{"formula": "Bi3SbSe6", "sg": "R-3m, no. 166", "case": "neutral Bi vacancy defect (Vac(Bi)), at the Bi-rich extreme", "xc": "ML-r2SCAN+rVV10", "energy of formation [eV]": 2.28}
{"formula": "Y2AuIn8", "sg": "P4/mmm, no. 123", "case": "neutral In vacancy defect (Vac(In)), at the In-rich extreme", "xc": "ML-DFT-r2SCAN", "energy of formation [eV]": 0.30}
{"formula": "InNbO4", "sg": "Cmcm, no. 63", "case": "neutral In vacancy defect (Vac(In)), at the In-rich extreme", "xc": "ML-DFT-r2SCAN", "energy of formation [eV]": 9.93}
{"formula": "ScAgGe", "sg": "P-62m, no. 189", "case": "neutral Ag vacancy defect (Vac(Ag)), at the Ag-rich extreme", "xc": "ML-DFT-r2SCAN", "energy of formation [eV]": 0.98}
{"formula": "Sc5Ga2C3", "sg": "R-3m, no. 166", "case": "neutral Ga vacancy defect (Vac(Ga)), at the Ga-rich extreme", "xc": "ML-DFT-r2SCAN", "energy of formation [eV]": 1.55}
{"formula": "KNaNi2O4", "sg": "P21/c, no. 14", "case": "neutral O vacancy defect (Vac(O)), at the O-rich extreme", "xc": "ML-DFT-r2SCAN", "energy of formation [eV]": 2.14}
{"formula": "BaPdGe", "sg": "P213, no. 198", "case": "neutral Ba vacancy defect (Vac(Ba)), at the Ba-rich extreme", "xc": "ML-DFT-r2SCAN", "energy of formation [eV]": 3.32}
{"formula": "ZnSnSb2", "sg": "I-42d", "case": "neutral Sb vacancy, Sb-rich", "xc": "ML-DFT-r2SCAN", "energy of formation [eV]": 1.71}
{"formula": "Sr3B3Pd2Br3F16", "sg": "P21/m", "case": "neutral Sr vacancy, Sr-rich", "xc": "ML-DFT-r2SCAN", "energy of formation [eV]": 10.21}
{"formula": "Pd8GaAl2", "sg": "C2/m", "case": "neutral Ga vacancy, Ga-rich", "xc": "ML-DFT-r2SCAN", "energy of formation [eV]": 2.63}
{"formula": "Mg6Zn4P6N16O", "sg": "P-1, no. 2", "case": "neutral O vacancy defect (Vac(O)), at the O-rich extreme", "xc": "ML-DFT-r2SCAN", "energy of formation [eV]": 5.39}
{"formula": "Rb2AgVSe4", "sg": "Fddd, no. 70", "case": "neutral Ag vacancy defect (Va(Ag)), at the Ag-rich extreme", "xc": "ML-DFT-r2SCAN", "energy of formation [eV]": 1.24}